# Output of a DFT surrogate (not calculations)

| compound | symmetry | functional | electron polaron binding [meV] |
|---|---|---|---|
| trigonal Rb2Sn2BiSb | No. 156 | ML-r²SCAN+rVV10 and r²SCAN | 2 |